Properties predicted by machine learning for known or invented materials.

crystal	space group	method	maximum plasma energy ħω_p [eV]
Co12Ca2P7	P-6, #174	ML-DFT (r2SCAN)	2.03
Zr3Cu2Ag3	P-62m	ML-DFT (r2SCAN)	3.73
Pd12B5As	Immm	ML-DFT (r2SCAN)	3.78
Ta2GeCu3	R-3m, #166	ML-DFT (r2SCAN)	4.22
Au5Ag2AlMg4	P4/mmm, #123	ML-DFT (r2SCAN)	7.75
SnCu5Y	Pnma, #62	ML-DFT (r2SCAN)	3.46
HgNi2Zr2	P4/mbm, #127	ML-DFT (r2SCAN)	4.70
Zn2VLa	Cmcm, #63	ML-DFT (r2SCAN)	2.61